These calculated values have been blurred a little, so none is exact.

For the double donor level (1+/2+) above E_v for a complex of an oxygen-site vacancy and substitutional hafnium on the zirconium site in monoclinic zirconia, the approximate HSE06 value is 3.71 eV.
For a complex of substitutional phosphorus on the silicon site and substitutional oxygen on the nitrogen site in β-silicon nitride (P6_3/m), approximate PBE0 gives the transition level (0/2+) above E_v as about 2.60 eV.
The approximate HSE06 number for the transition level (0/2+) above E_v of substitutional sulfur on the oxygen site in ZnO (zinc oxide) (remark: the host may rearrange around S_O(+2)) is -0.50 eV.
Q: What is the approximate HSE06 donor level (0/1+) above E_v for a complex of substitutional nitrogen on the oxygen site and substitutional lanthanum on the zirconium site in ZrSiO4 (zirconium silicate) (I4_1/amd)? A: about 1.29 eV.
Estimated donor level (0/1+) above E_v for a complex of an oxygen-site vacancy and substitutional aluminum on the hafnium site in monoclinic hafnium oxide (approximate HSE06): about 4.6 eV.
The table lists the approximate PBE0 transition level (3+/5+) above E_v for a complex of substitutional scandium on the hafnium site and substitutional sulfur on the oxygen site in monoclinic hafnium oxide (remark: S_O–Sc_Hf(+5) may not be converged; a level of S_O–Sc_Hf may be missing) as about 1.5 eV.
The approximate PBE0 result for the transition level (3-/1-) above E_v of substitutional tantalum on the hafnium site in HfZrO4 (HZO) (Pc, ordered mixed crystal) (remark: some electrons of Ta_Hf(-3) may be the host's own) is about 5.31 eV.
According to approximate r2SCAN, the transition level (1-/1+) above E_v for Al on La's site next to Si on La's site in hexagonal La2O3 (P-3m1) equals about 3.40 eV.
Note on a complex of substitutional scandium on the zirconium site and substitutional hafnium on the zirconium site in monoclinic zirconia (P2_1/c): acceptor ionization energy (1-/0) with approximate HSE06 is 0.66 eV.
Note that the approximate HSE06 acceptor ionization energy (1-/0) for a complex of a silicon-site vacancy and substitutional vanadium on the silicon site in 4H-silicon carbide (remark: vanadium_Si–v_Si(0) can rearrange into a lower defect; vanadium_Si–v_Si can rearrange into a lower defect) is about 1.51 eV.
The approximate HSE06 prediction for the transition level (2+/4+) above E_v of a sulfur divacancy in sphalerite (zinc sulfide) is about 0.86 eV.
The approximate HSE06 number for the donor level (0/1+) above E_v of a complex of substitutional yttrium on the aluminum site and substitutional yttrium on the aluminum site in AlN (aluminum nitride) is 0.69 eV.
For the transition level (2+/4+) above E_v of C on O's site in rutile SnO2 (P42/mnm) (remark: C_O(+4) may not be converged; the host may rearrange around C_O(+4)), approximate PBE0 yields about 2.0 eV.
The short answer is that the approximate PBE0 transition level (0/2+) above E_v for a complex of a hydrogen interstitial defect and a hydrogen interstitial defect in cubic scandium oxide (Ia-3) is about 4.2 eV.
With approximate r2SCAN, the transition level (1-/1+) above E_v for a complex of an oxygen-site vacancy and substitutional nitrogen on the oxygen site in rutile germanium dioxide is 2.37 eV.
The transition level (7-/3-) above E_v obtained with approximate PBE0 for a complex of substitutional oxygen on the nitrogen site and substitutional carbon on the silicon site in beta-silicon nitride (remark: some electrons of C_Si–O_N(-3) may be the host's own; C_Si–O_N(-7) can rearrange into a lower defect; the host may rearrange around C_Si–O_N(-7); C_Si–O_N(-7) may not be converged; some electrons of C_Si–O_N(-7) may be the host's own) is about 6.40 eV.
Approximate r2SCAN donor level (0/1+) above E_v for a complex of a substitutional platinum dopant and a substitutional gallium dopant in Si (silicon): 0.3 eV.
Entry for a complex of substitutional scandium on the hafnium site and substitutional lanthanum on the hafnium site in HfO2 (hafnium oxide) (Pca2_1) (remark: the host may rearrange around La_Hf–Sc_Hf(+1); the host may rearrange around La_Hf–Sc_Hf(0)): approximate PBE0 donor level (0/1+) above E_v = about 1.3 eV.
